Neural-network predictions for known or invented materials (not calculations):

[ML-HSE06] monoclinic CaLaMnO6Sb (#7): predicted band gap = 3.43 eV
[ML-DD-r2SCANH with spin-orbit coupling] LaYCdSe4 (Fd-3m): predicted band gap = 1.74 eV
[ML-HSE06] PtTiO4 (Pnma): predicted band gap = 2.58 eV
[ML-HSE06] rhombohedral CdF6Ir (#148): predicted band gap = 2.11 eV
[ML-HSE06] tetragonal Mg4S5Zn (#119): predicted band gap = 4.10 eV
[ML-HSE06] tetragonal Ge2Mg7Sn2Sr (#123): predicted band gap = 0.13 eV
[ML-HSE06] Li3HTe (Fmmm): predicted band gap = 3.27 eV
[ML-HSE06+D3] AsSnSbS5 (P21/m): predicted band gap = 1.28 eV
[ML-HSE06] orthorhombic Cs2GeTe3 (#36): predicted band gap = 1.50 eV
[ML-GW (G0W0@r2SCAN)] monoclinic AcB3O6 (#15): predicted band gap = 8.74 eV
[ML-HSE06] triclinic FrP15 (#2): predicted band gap = 2.04 eV
[ML-HSE06] tetragonal KLiTe2 (#122): predicted band gap = 1.34 eV
[ML-HSE06] monoclinic B2Li3O6Sc (#14): predicted band gap = 6.53 eV
[ML-HSE06] monoclinic aluminum niobate (#13): predicted band gap = 4.73 eV
[ML-HSE06] Na3Li3Lu2P4 (P-3m1): predicted band gap = 1.09 eV
[ML-HSE06] cubic FeSbSn (#216): predicted band gap = 0.00 eV